Ti4Co3Ir (R-3m), (10-14) surface
functional: ML-RPBE
Ead of H using RPBE: -0.70 eV

ScIn4N6 (Cmcm), (130) surface
functional: ML-RPBE
Ead of C using RPBE: 2.20 eV